Machine-learning estimates for real and hypothetical materials (not simulated directly).

amorphous Al₂O₃ covered by Cr₃Ta; ML-r²SCAN (remark: a learned potential made the glass); unrelaxed work of separation: 2.71 J/m²
amorphous HfO₂ covered by crystalline NbPd; ML-r²SCAN (remark: a learned potential made the glass); unrelaxed work of separation: 2.87 J/m²